Within ML-r2SCAN, Au$_{12}$BiAg$_{2}$Sr [P2/m, #10] is found to have an estimated bandgap of 0.0 eV. Na28Fe15BrO36 [Imma] was studied in ML-r2SCAN+U (remark: without LO-TO splitting), where its highest Γ-point phonon frequency equals 737 cm⁻¹. Within ML-r2SCAN, Sn$_{2}$Sr$_{5}$ [Cccm, #66] is found to have an unscreened plasma frequency of 0.7 eV. The (110) surface of V7Ir [I4/mmm] was studied in ML-r2SCAN, where its work function equals 4.1 eV. Within ML-r2SCAN+rVV10, RbSbP$_{2}$S$_{6}$ [P2$_{1}$, #4] is found to have a m$_{h}$ of 2.6 m_0. P-4m2 Ga2AsP(100) [zincblende (110)] on I4/mmm BaO2(110) was studied in ML-r2SCAN+rVV10 (remark: this method failed a lab check), where its work per unit area to separate the interface into two free surfaces equals 0.6 J m⁻². non-crystalline Lu$_{32.6}$Ca$_{9.2}$O$_{58.2}$ was studied in ML-r2SCAN+rVV10 (remark: a learned potential made the glass), where its material density equals 8.0 g/cc. F on O's site in MgZn3O4 [Pmn21] was studied in ML-HSE06 (remark: further charges may be stable), where its charge-state transition level (+/0) referenced to the VBM equals 3.2 eV.